## ordered RbI₀.₅Cl₀.₅ in R3̄m
ML-r²SCAN+rVV10 results
electron mass (along c): 0.37 m_e

## K₂Ba₃Br₈ in C2/m
ML-r²SCAN+rVV10 results
formation energy with spin-orbit coupling: -2.28 eV/atom

## herbertsmithite (Cu₃Zn(OH)₆Cl₂), at 300 K
ML-DFT-r2SCAN results
lattice thermal conductivity in 100 nm grains: 3.77 W/(m K)

## CoZnPF in Pnma
ML-r²SCAN+rVV10 results
cohesive energy: 3.78 eV/atom

## AgSrInTe3 in Cm
ML-DFT-HSE06 results
reflectance below the gap: 0.214

## PuTeO₅ in C2/c
ML-r²SCAN shifted to the HSE06 gap results
efficiency of an ideal solar cell 0.5 μm thick by direct absorption: 5.9 %

## RbTlSnSe₃ in C2/m
ML-r²SCAN+rVV10 results
formation energy with spin-orbit coupling: -0.73 eV/atom

## La₂CdPtO₆ in Imm2
ML-DFT-r2SCAN results
volume: 14.2 Å³/atom